Q: What does ML-r2SCAN give for rhombohedral La(HCTe<sub>2</sub>)<sub>3</sub> (R3m)?
A: The largest gap in the phonon spectrum is 1665 1/cm.

Task: estimate the ML-r²SCAN+rVV10 and r²SCAN result for KErSiS4 (P212121).
Answer: elastic stiffness constant C<sub>13</sub> 14 GPa

Q: What does ML-r2SCAN give for Sr4CrTaO8 (Cmmm)?
A: The net magnetic moment μ is 0.000 Bohr magnetons per atom.

Task: estimate the ML-r2SCAN result for rhombohedral MgSc<sub>6</sub>In<sub>7</sub>Fe<sub>2</sub>Ag<sub>6</sub> (R-3m).
Answer: bulk modulus B 78 GPa

Task: estimate the ML-r2SCAN result for tetragonal Y<sub>8</sub>Sn<sub>5</sub>Bi (I-4).
Answer: lowest of the three principal unscreened plasma energies 1.27 eV

Q: What does ML-r²SCAN shifted to the HSE06 gap give for rhombohedral La<sub>3</sub>PdO<sub>6</sub> (R-3)?
A: The direct absorption edge (α = 1 μm⁻¹) is 2.49 eV.

Q: What does ML-r2SCAN give for monoclinic LaYInSn<sub>2</sub> (Pm)?
A: The imaginary dielectric function ε<sub>2</sub> (interband only) at 0.75 eV is 32.8.

Task: estimate the ML-r²SCAN+U result for tetragonal VSiO(PO<sub>4</sub>)<sub>2</sub> (P4/ncc).
Answer: predicted bandgap volume deformation potential α<sub>V</sub> 0.73 eV

Q: What does ML-r2SCAN give for monoclinic Sc<sub>3</sub>IrPd (C2/m)?
A: The plasmonic FOM (−Re ε/Im ε) at 633 nm is 0.14.

Task: estimate the ML-r²SCAN+U result for YFeSb2O6 (P-31c).
Answer: mass per unit volume 5.25 g/cm³

Task: estimate the ML-r2SCAN result for orthorhombic Ca<sub>2</sub>Mg<sub>3</sub>Al<sub>9</sub>Zn<sub>4</sub>Ru<sub>6</sub> (Amm2).
Answer: ρ × λ (worst axis) 38.7 ×10⁻¹⁶ Ω m²

Task: estimate the ML-r2SCAN result for orthorhombic SrReH<sub>9</sub> (Cmcm).
Answer: T<sub>D</sub> derived from the average phonon frequency 1932 K

Q: What does ML-r2SCAN give for tetragonal Pt<sub>9</sub>CuTh<sub>2</sub> (P4/mmm)?
A: The DOS at E<sub>F</sub> is 0.72 per eV per atom.

Task: estimate the ML-r²SCAN+U+rVV10 and HSE06 result for BaOF3 (Cm).
Answer: frequency of the strongest IR mode 606 1/cm

Task: estimate the ML-r2SCAN result for cubic Sc<sub>4</sub>PtP<sub>12</sub> (Im-3m).
Answer: ν 0.300

Q: What does ML-r2SCAN give for Hf5Sc12In3Ag10 (P-6m2)?
A: The sound velocity v<sub>T</sub> (shear mode) is 2.23 km s⁻¹.